Surrogate-model predictions

According to ML-r2SCAN+rVV10, P42/nmc ZrO2(100) on Fd-3m C(100) has a work of separation of 1.3 J/m².
At the ML-r2SCAN+rVV10 level, I-42d MgSiAs2(101) on an I-42d AgInS2(101) substrate shows a work of separation of 1.1 J/m².
According to ML-r2SCAN+rVV10, Fd-3m LuIr2(111) on a P63/mmc Ti2AlN(0001) substrate has a work of separation of 5.9 J/m².
At the ML-r2SCAN+rVV10 level, P-3m1 SnSe2(0001) on a F-43m CdTe(110) substrate shows a work of separation of 0.2 J/m².
According to ML-r2SCAN+rVV10, P63/mmc Mg(0001) on a Pnma CaTiO3(010) substrate (remark: this method failed a lab check: work of separation) has a work of separation of 1.2 J/m².
At the ML-r2SCAN+rVV10 level, Fm-3m Pb(110) on a Pnma YScO3(110) substrate (remark: this method failed a lab check: work of separation) shows a work of separation of 0.7 J/m².
At the ML-r2SCAN+rVV10 level, Pm-3m Ti3InN(100) on a F-43m ZnTe(110) substrate (remark: this method failed a lab check: work of separation) shows a work of separation of 1.5 J/m².
At the ML-r2SCAN+rVV10 level, P4/mmm NbRu(111) on Pm-3m KMgH3(110) (remark: this method failed a lab check: work of separation) shows a work of separation of 2.2 J/m².